Properties predicted by machine learning for known or invented materials (not first-principles results):

Within ML-HSE, the (1 0 1) face of PbFCl-type lanthanum fluorosulfide (from the bulk band edges) is found to have a VBM depth below vacuum of 6.51 eV.